Predictions of a model fitted to DFT for known or invented materials:

- MgS (100) grown on SiGe (110): ML-r2SCAN+rVV10 (remark: this method failed a lab check) work per unit area to separate the interface into two free surfaces 0.50 J/m2
- monoclinic KBa₃SbTe₂ in Cc, No. 9: ML-r2SCAN+rVV10 (remark: without LO-TO splitting) ω_max(Γ) 133 cm-1
- InₓGa₁₋ₓAs (x = 0.6875)/GaAs₁₋ₓSbₓ (x = 0.375), coherently strained to (110)-oriented GaAs₀.₄₃₇₅P₀.₅₆₂₅: ML-HSE06+SOC (remark: this method failed a lab check) hole barrier from In₀.₆₈₇₅Ga₀.₃₁₂₅As into GaAs₀.₆₂₅Sb₀.₃₇₅ -0.28 eV
- orthorhombic Zn₂InCoO₅ in C222, No. 21, V_O×, O-rich: ML-r2SCAN defect formation energy 3.35 eV
- InₓGa₁₋ₓAs (x = 0.4375)/In₀.₈₇₅Ga₀.₁₂₅As₀.₆₈₇₅P₀.₃₁₂₅, coherently strained to (001)-oriented In₀.₅Al₀.₅As: ML-HSE06+SOC (remark: this method failed a lab check) electron barrier from In₀.₄₃₇₅Ga₀.₅₆₂₅As into In₀.₈₇₅Ga₀.₁₂₅As₀.₆₈₇₅P₀.₃₁₂₅ -0.03 eV
- NbIr on β-Ga2O3(100): ML-r2SCAN interface energy per unit area 0.29 J/m2
- amorphous Ni51Nb43W6 oxide: ML-r2SCAN (remark: a learned potential made the glass) static dielectric constant ε0 17.3
- monoclinic NiAl₆TiO₁₂ in C2/c, No. 15: ML-r2SCAN E_f -3.10 eV atom⁻¹
- Al3ScO6 in R-3, (21-34) surface: ML-r2SCAN+rVV10 VBM depth below vacuum 6.12 eV
- Ir (110)/monolayer α-In₂Se₃ (tetrahedral In down) junction: ML-r2SCAN+rVV10 unrelaxed interfacial cleavage energy 2.73 J/m2
- MnNi4Te7 in P41: ML-HSE06 estimated E_gap 0.00 eV
- cubic Cu₃SrPd in Pm3̄m, No. 221: ML-r2SCAN plasma energy 5.20 eV
- AgLi3BaB6O12 in R-3: ML-r2SCAN effective mass of electrons 0.71 mₑ
- NaNbO₃/CaSnO₃, coherently strained to (001)-oriented BiScO₃: an ML model of a dielectric-dependent hybrid+SOC (remark: this method failed a lab check) electron barrier from NaNbO₃ into CaSnO₃ 0.66 eV
- Cu alloyed with Au (T = 550 K): ML-r2SCAN ΔG_seg at grain boundaries -0.33 eV
- monoclinic SrGe(BO₃)₂ in Cm, No. 8: ML-HSE06 (remark: without LO-TO splitting) ω_max(Γ) 1353 cm-1